Properties predicted by machine learning for known or invented materials (not calculations):

[ML-r²SCAN] Hf8Ni4N (space group Imma): tensile modulus = 166 GPa
[ML-r²SCAN] PSi64 (space group P-43m): tensile modulus = 142 GPa
[ML-r²SCAN] Ti4V4Mo3 (space group C2/m): tensile modulus = 143 GPa
[ML-r²SCAN] Mg7Si4AgRu12 (space group P-62m): tensile modulus = 185 GPa